Estimated by a model fitted to DFT

| formula | symmetry | system | theory | remark | result |
|---|---|---|---|---|---|
| aluminum nitride | - | chlorine in an interstitial position adjacent to manganese in an interstitial position (Cl$_{\mathrm{i}}$–Mn$_{\mathrm{i}}$) | ML-predicted HSE06 | shallow levels aren't counted | transition level above valence band (0/-1) 3.96 eV |
| cadmium telluride | - | fluorine in an interstitial position adjacent to fluorine in an interstitial position (F$_{\mathrm{i}}$–F$_{\mathrm{i}}$) | ML-estimated HSE06 | - | binding energy (positive if they attract) (F_i(-1) + F_i(+1) → F_i–F_i(0)) 0.72 eV |
| gallium arsenide | - | lithium at the gallium position adjacent to manganese in an interstitial position (Li$_{\mathrm{Ga}}$–Mn$_{\mathrm{i}}$) | surrogate HSE06 | shallow levels aren't counted | transition level above valence band (+1/0) 0.06 eV |
| diamond cubic Si | Fd-3m | Ni on Si's site next to interstitial O | surrogate HSE06 | - | binding energy (positive if they attract) (between neutral defects) 0.7 eV |
| monoclinic zirconia | - | scandium at the zirconium position adjacent to cobalt in an interstitial position (Sc$_{\mathrm{Zr}}$–Co$_{\mathrm{i}}$) | surrogate HSE06 | - | binding energy (positive if they attract) (Sc_Zr(0) + Co_i(+3) → Sc_Zr–Co_i(+3)) 0.55 eV |
| Sc2O3 | Ia-3 | Cl migration by the vacancy mechanism, bixbyite, on O's site, paired with a vacancy of O, charge +3 | ML-predicted HSE06 | - | migration barrier 1.98 eV |
| alpha-quartz silica | - | vacant silicon site adjacent to nitrogen in an interstitial position (Va$_{\mathrm{Si}}$–N$_{\mathrm{i}}$) | ML-predicted HSE06 | - | binding energy (positive if they attract) (v_Si(0) + N_i(+1) → v_Si–N_i(+1)) 4.17 eV |
| titanium nitride | - | diffusion of the Nb$_{\mathrm{N}}$-Va$_{\mathrm{N}}$ complex | surrogate r²SCAN | - | migration barrier 4.33 eV |
| wurtzite beryllium oxide | P6$_{3}$mc, hexagonal | germanium at the beryllium position adjacent to yttrium at the beryllium position (GeBe–YBe) | ML-estimated HSE06 | shallow levels aren't counted | transition level above valence band (+3/+1) 4.36 eV |
| cubic diamond (carbon) | - | substitutional platinum adjacent to fluorine in an interstitial position (Pt$_{\mathrm{C}}$–F$_{\mathrm{i}}$) | surrogate HSE06 | shallow levels aren't counted | transition level above valence band (+1/0) 1.17 eV |
| 3C-silicon carbide | - | silver at the carbon position adjacent to germanium at the silicon position (AgC–GeSi) | ML-HSE06 | shallow levels aren't counted | transition level below conduction band (+2/+1) 1.86 eV |
| anatase titanium dioxide | I4$_{1}$/amd, tetragonal | manganese at the titanium position adjacent to iron in an interstitial position (Mn$_{\mathrm{Ti}}$–Fe$_{\mathrm{i}}$) | ML-HSE06 | shallow levels aren't counted | transition level above valence band (+2/+1) 2.08 eV |
| hafnon (hafnium silicate) | - | carbon at the silicon position adjacent to a silicon-on-hafnium antisite defect (CSi–SiHf) | ML-predicted HSE06 | - | binding energy (positive if they attract) (between neutral defects) 0.73 eV |
| calcium fluoride | Fm-3m, cubic | diffusion of the Cl$_{\mathrm{F}}$-Va$_{\mathrm{F}}$ complex, fluorite-type, q=+3 | ML-predicted r²SCAN | - | migration barrier 1.7 eV |
| h-boron nitride | - | gallium at the boron position adjacent to niobium at the boron position (GaB–NbB) | ML-estimated HSE06 | shallow levels aren't counted | transition level above valence band (-1/-2) 5.06 eV |
| indium phosphide | - | carbon at the phosphorus position adjacent to scandium at the indium position (CP–ScIn) | ML-HSE06 | shallow levels aren't counted | transition level above valence band (0/-1) 0.03 eV |